Surrogate-model predictions

β-Zr2N2S(0001) covered by antifluorite Li2O(111) was studied in ML-estimated r²SCAN+rVV10, where its work of separation (WoS) equals 0.41 J/m2.
Within ML-estimated r²SCAN+rVV10, cubic TiNiSn(110) covered by hexagonal SrP(10-10) is found to have a work of separation (WoS) of 2.14 J/m2.
Within ML-estimated r²SCAN+rVV10, orthorhombic BaZnF4(110) covered by rock-salt ThP(100) (remark: this method failed a lab check: work of separation) is found to have a work of separation (WoS) of 1.18 J/m2.
tetragonal TaO2(100) covered by tetragonal W5Si3(100) was studied in ML-estimated r²SCAN+rVV10, where its work of separation (WoS) equals 1.57 J/m2.